# Machine-learning estimates for known or invented materials (not calculations)

Crystal & Space group & Theory & Remark & Result \\
\hline
crystalline Nb3RhC4 deposited on a-HfO2, with 4.5 interfacial O atoms per nm² & - & ML-r2SCAN meta-GGA & a learned potential made the glass & unrelaxed interfacial separation energy per unit area 2.9 J m⁻² \\
Ba1 Ga2 S6 Si1 & P1 & ML-r2SCAN meta-GGA & - & r2SCAN electronic dielectric constant 5.1 \\